At the ML model of the study of adsorption in HSE06 (starting from r2SCAN's structures) level, the (010) facet of CdFe4Ge2S7 (Cc) shows an adsorption energy of H by HSE06 of 0.13 eV.

At the ML model of the study of adsorption in HSE06 (starting from r2SCAN's structures) level, the (100) facet of Hf3Sr2O8 (C2/m) shows an adsorption energy of F by HSE06 of 1.59 eV.